None of the values below was calculated or measured; each is a machine-learned estimate of what the named method would yield. Some random noise has been added.

The value we adopt for the estimated r2SCAN+rVV10 relaxed interfacial work of separation of delafossite-type PdCoO2(01-12) coated with Fe(110), with Cl at an areal density of 7.0 nm^-2 at the boundary (remark: this method has passed no lab check, and failed one on pairs that react) is about 0.1 J/m².
The table lists the estimated r2SCAN+rVV10 work of separation for In(101) bonded to ZnO(10-10) (wurtzite structure) with B at a coverage of 0.83 ML in between (remark: this method failed a lab check: a work of adhesion's change between two substrates) as about 1.3 J/m².
For an overlayer of Ru(0001) on HfO2(-111) (baddeleyite structure) with Cl at a coverage of 1/4 ML at the buried interface (remark: this method failed a lab check: a work of adhesion's change between two substrates), the film-substrate work of separation (including relaxation, with the impurity remaining on the surface where it is more stable) at the estimated r2SCAN+rVV10 level of theory is 0.4 J/m2.
Density functional theory with estimated r2SCAN puts the work of separation (relaxed separated slabs minus the joined interface, per unit area, with the impurity on its preferred side) for the TiN(001)/CoSi(001) (FeSi structure) stack with O impurities at 3.9e14 cm⁻² between the layers (remark: not checked against measurements) at 1.2 J/m².
For Ag(111) on Zr-ended CaZrO3(010) (orthorhombic perovskite structure) with C at a dose of 1.2e15 cm^-2 where the two meet (remark: this method failed a lab check: a work of adhesion's change between two substrates), we find the estimated r2SCAN+rVV10 work of separation to be 0.5 J/m².
The value we adopt for the estimated r2SCAN relaxed film-substrate work of separation of the NiAl(110)-on-rock salt-type HfN(001) interface carrying F at a dose of 8.7e14 cm^-2 (remark: not checked against measurements) is about 0.4 J/m².
Method: estimated r2SCAN; property: impurity-modified work of separation; structure: Pb(001) in contact with C40-type TaSi2(10-11) across an interface containing 1.33 ML of C (remark: not checked against measurements); value: 0.5 J/m2.
Checked the estimated r2SCAN+rVV10 separation energy per unit area (after relaxation, impurity kept on the side that minimizes the energy) for an overlayer of In(101) on tetragonal zirconia-type HfO2(101) with a sheet density of 1.2e15 F atoms per cm² at the buried interface (remark: this method failed a lab check: a work of adhesion's change between two substrates) and got 1.2 J/m².
